Estimated by a model fitted to DFT

crystal & theory & work of separation (WoS) [J/m²] \\
\hline
C15 YRh2 (100) on top of orthorhombic YGe (001) & ML-predicted r2SCAN+rVV10 & 2.86 \\
P63mc CdSe(10-10) on P-421m BaSe3(100) & ML-predicted r2SCAN+rVV10 & 0.76 \\